Surrogate-model predictions

With ML-estimated HSE06, we obtain for the O monovacancy adjacent to the Ni interstitial in hexagonal La2O3 (P-3m1) a stabilization energy of the pair in v_O(+1) + Ni_i(0) → v_O–Ni_i(+1) of 0.5 eV.
With surrogate HSE06, we obtain for Be on Sc's site next to a vacancy of O in bixbyite Sc2O3 an energy gain upon Be_Sc(-1) + v_O(+1) → Be_Sc–v_O(0) of 0.87 eV.
With estimated HSE06, we obtain for the V_Si-H_i pair in alpha-quartz SiO2 (P3221) a binding energy in the neutral charge state of 4.84 eV.
With estimated HSE06, we obtain for a Nb atom occupying a Zn site next to Ta in place of one Zn atom in B4 ZnO a binding energy of the +3 complex of -0.7 eV.
With surrogate HSE06, we obtain for P occupying one Hf site as a nearest neighbour of a single N atom replacing O in polar orthorhombic HfO2 a binding energy of the neutral pair of 3.62 eV.
Calculations on substitutional silver on the gallium sublattice next to magnesium replacing a gallium atom in beta-Ga2O3 (C2/m) with estimated HSE06 yield a complex binding energy with E_F at mid-gap of -0.36 eV.
Calculations on the 1NN complex of Ta at a site normally held by Zr with the Mo-on-Zr substitution in monoclinic ZrO2 with ML-estimated HSE06 yield a binding energy at E_F = the conduction band's bottom of 0.14 eV.
Calculations on the nearest-neighbour pair of the Ga_Zn substitutional defect and Ga occupying one Zn site in zinc-blende ZnS with ML-estimated HSE06 yield a binding energy of the pair in charge state +2 of -0.31 eV.
Calculations on a complex of Pd substituting for Si and an interstitial Mn atom at nearest-neighbour separation in diamond cubic Si with estimated HSE06 yield a fixed-charge binding energy for Pd_Si(-1) + Mn_i(0) → Pd_Si–Mn_i(-1) of 1.43 eV.
Calculations on the nearest-neighbour configuration of the Si_Ga substitutional defect and the Nb-on-Ga substitution in wurtzite GaN with ML-estimated HSE06 yield a fixed-charge binding energy for Nb_Ga(+2) + Si_Ga(+1) → Nb_Ga–Si_Ga(+3) of -0.84 eV.
With estimated HSE06, we obtain for the Cu_i-O_i complex in zinc-blende SiC a binding energy of the complex formed via Cu_i(+1) + O_i(0) → Cu_i–O_i(+1) of 0.63 eV.
With surrogate HSE06, we obtain for a nearest-neighbor pair of a N atom occupying a Ge site and Ca substituting for Si in zinc-blende SiGe (F-43m) (an ordered alloy) a charge-neutral pair binding energy of 2.17 eV.
Calculations on the Ta_W-Y_W pair in 2H-WS2 (P63/mmc) with ML-predicted HSE06 yield an association energy for Ta_W(-1) + Y_W(0) + h⁺ → Ta_W–Y_W(0) of 0.34 eV.
Calculations on substitutional B on the Si site next to a single Zn atom replacing Si in zircon-type HfSiO4 with ML-predicted HSE06 yield a pair binding energy at total charge +1 of 1.07 eV.
With ML-HSE06, we obtain for one As atom in place of a host N atom in the first coordination shell of C at a site normally held by N in wurtzite AlN a charge-neutral pair binding energy of 0.74 eV.
Calculations on the La_Cu-S_O pair in cuprite Cu2O with ML-HSE06 yield a binding energy for E_F pinned at mid-gap of 0.09 eV.
With ML-predicted HSE06, we obtain for the As_C-Zn_C complex in diamond (C) a Fermi-level-dependent binding energy at the conduction band's bottom of 1.64 eV.
With surrogate HSE06, we obtain for the Ti_Sn-V_Sn complex in rutile SnO2 a E_B (neutral) of 1.02 eV.
Calculations on a complex of Zr substituting for Ga and Zr replacing a Zn atom in InGaZnO4 (P2/m) (an ordered alloy) with ML-predicted HSE06 yield a binding energy (positive if they attract) (Zr_Ga(+1) + Zr_Zn(+2) → Zr_Ga–Zr_Zn(+3)) of -0.38 eV.
With ML-estimated HSE06, we obtain for the nearest-neighbour pair of a single I atom replacing O and substitutional Si on the Ge site in rutile GeO2 an equilibrium binding energy at the valence band's top of 0.21 eV.
With surrogate HSE06, we obtain for substitutional Ca on the Al sublattice next to an extra, interstitial K atom in α-Al2O3 a binding energy of the pair in charge state +1 of 0.43 eV.
With estimated HSE06, we obtain for the nearest-neighbour pair of a vacancy on the Zn sublattice and interstitial O in ZnTe (F-43m) a binding energy of the pair in charge state +1 of 0.8 eV.
With estimated HSE06, we obtain for F on the O sublattice paired with interstitial Mn at nearest-neighbour distance in cubic Y2O3 (Ia-3) a charge-conserving binding energy for F_O(-1) + Mn_i(0) → F_O–Mn_i(-1) of 0.65 eV.
Calculations on the In-on-Ga substitution directly beside substitutional C on the As site in zinc-blende GaAs (F-43m) with ML-HSE06 yield a fixed-charge binding energy for C_As(-1) + In_Ga(0) → C_As–In_Ga(-1) of 0.07 eV.
Calculations on Fe on Al's site next to Mg on Al's site in zinc-blende AlAs with surrogate HSE06 yield a binding energy (positive if they attract) (Fe_Al(-1) + Mg_Al(-1) → Fe_Al–Mg_Al(-2)) of -0.31 eV.
With estimated HSE06, we obtain for a single Zn atom replacing Hf immediately neighbouring a single C atom replacing Zr in Hf0.5Zr0.5O2 in hafnia's polar orthorhombic form, with Hf and Zr in alternate (001) planes an energy lowering upon pairing, C_Zr(+3) + Zn_Hf(0) → C_Zr–Zn_Hf(+3) of 1.32 eV.
Calculations on the first-neighbour pair formed by substitutional Na on the Mo site and one Lu atom in place of a host Mo atom in 2H-MoS2 (P63/mmc) with surrogate HSE06 yield a fixed-charge binding energy for Lu_Mo(-1) + Na_Mo(-2) → Lu_Mo–Na_Mo(-3) of -0.35 eV.
Calculations on the C_O-Nb_Ti complex in anatase TiO2 with surrogate HSE06 yield a binding energy (positive if they attract) (Fermi level at the conduction band's bottom) of 0.37 eV.
Calculations on the Cu interstitial adjacent to As on the In sublattice in zinc-blende InP with ML-predicted HSE06 yield a binding energy of the +1 complex of 0.53 eV.
Calculations on Mo on W's site next to Na on W's site in bulk 2H-WSe2 with surrogate HSE06 yield a binding energy (positive if they attract) (between neutral defects) of 0.14 eV.